Surrogate-model predictions

{"formula": "monoclinic ZrO2", "sg": "P21/c", "case": "In on Zr's site next to Na on Zr's site", "xc": "ML-estimated HSE06", "remark": "shallow levels aren't counted", "transition level ε(2−/4−) measured from the VBM [eV]": 2.02}
{"formula": "beta-Ga2O3", "sg": "C2/m", "case": "Mg on Ga's site next to W on Ga's site", "xc": "ML-predicted HSE06", "binding energy Eb (energy released on pairing) for EF = Ev + Eg/2 [eV]": 0.97}
{"formula": "ordered ferroelectric Hf0.5Zr0.5O2", "sg": "No. 7", "case": "Y hopping between interstitial positions, triply positive", "xc": "ML-r2SCAN", "migration barrier [eV]": 2.39}
{"formula": "wurtzite GaN", "sg": "P63mc", "case": "Ca on Ga's site next to interstitial Cl", "xc": "ML-HSE06", "remark": "shallow levels aren't counted", "acceptor ionization energy (0/−) [eV]": 2.78}
{"formula": "zinc-blende gallium arsenide", "sg": "No. 216", "case": "Bi hopping between interstitial positions, singly negative", "xc": "ML-estimated HSE06", "migration barrier [eV]": 1.04}
{"formula": "baddeleyite-type hafnium oxide", "case": "Zr-for-Hf substitution next to antisite O on the Hf sublattice (Zr_Hf–O_Hf)", "xc": "surrogate HSE06", "binding energy Eb (energy released on pairing) for O_Hf^{2+} + Zr_Hf^{0} ⇌ (O_Hf-Zr_Hf)^{2+} [eV]": 0.12}
{"formula": "monoclinic IGZO", "sg": "No. 10", "case": "S-for-O substitution next to a Nb-for-In substitution (S_O–Nb_In), ordered alloy structure", "xc": "ML-HSE06", "remark": "shallow levels aren't counted", "transition level ε(4+/2+) measured from the VBM [eV]": 0.65}
{"formula": "zinc-blende cadmium telluride", "sg": "No. 216", "case": "Te vacancy next to a Nb-for-Cd substitution (V_Te–Nb_Cd)", "xc": "ML-predicted HSE06", "binding energy Eb (energy released on pairing) for Nb_Cd^{+} + V_Te^{2+} ⇌ (Nb_Cd-V_Te)^{3+} [eV]": -0.51}